Surrogate-model predictions

baddeleyite-type HfO<sub>2</sub>, Mo–Co complex (Mo<sub>Hf</sub>–Co<sub>i</sub>) | ML-predicted HSE06 hybrid DFT | pair binding energy (energy cost of separating the pair) for neutral pair from neutral constituents: 0.45 eV